# A fitted model's guesses for possibly hypothetical materials (not calculations)

With ML-r2SCAN, we obtain for NH4LuP2O7 in P2_1/c a static dielectric constant κ of 7.
Calculations on Ca$_{6}$GeO$_{8}$ in Fm$\bar{3}$m, No. 225 with ML-r2SCAN yield a static dielectric constant κ of 11.
Calculations on Ca(OH)2·H2O in Cc with ML-r2SCAN yield a static dielectric constant κ of 8.
Calculations on KAsClF$_{3}$ in Pbca, No. 61 with ML-r2SCAN yield a static dielectric constant κ of 6.0.
With ML-r2SCAN, we obtain for Y3Lu2As5O20 in R-3m a static dielectric constant κ of 11.
With ML-r2SCAN and r2SCAN+rVV10, we obtain for MnAu$_{2}$F$_{6}$ in P$\bar{1}$, No. 2 a static dielectric constant κ of 9.
Calculations on Fe2F5 in P21/c with ML-r2SCAN+U and HSE06 yield a static dielectric constant κ of 8.
With ML-r2SCAN, we obtain for LiSrP in P6$_{3}$/mmc, No. 194 a static dielectric constant κ of 19.
Calculations on Cs$_{8}$Sc$_{3}$Sb$_{7}$S$_{47}$ in Pmn2$_{1}$, No. 31 with ML-r2SCAN and HSE06 yield a static dielectric constant κ of 9.
Calculations on LaGeTaO6 in P312 with ML-r2SCAN yield a static dielectric constant κ of 23.
Calculations on YSbO$_{4}$ in C2/c, No. 15 with ML-r2SCAN yield a static dielectric constant κ of 15.
Calculations on Sr$_{3}$LuSbO$_{7}$ in Pnma, No. 62 with ML-HSEsol yield a static dielectric constant κ of 16.